Values estimated by a neural network for known or invented materials.

Crystal; Theory; Remark; Result
β-(AlₓGa₁₋ₓ)₂O₃ (x = 0.25)–β-Al₀.₇₅In₀.₅Ga₀.₇₅O₃ heterointerface on β-Al₀.₅In₀.₂₅Ga₁.₂₅O₃(010); an ML model of a dielectric-dependent hybrid with spin–orbit coupling; this method failed a lab check; conduction-band offset (β-Al₀.₇₅In₀.₅Ga₀.₇₅O₃ minus β-Al₀.₅Ga₁.₅O₃) -0.48 eV
PbTiO₃–SrₓPb₁₋ₓSnO₃ (x = 0.5) heterointerface on LaScO₃(001); an ML model of a dielectric-dependent hybrid with spin–orbit coupling; this method failed a lab check; conduction-band offset (Sr₀.₅Pb₀.₅SnO₃ minus PbTiO₃) 0.37 eV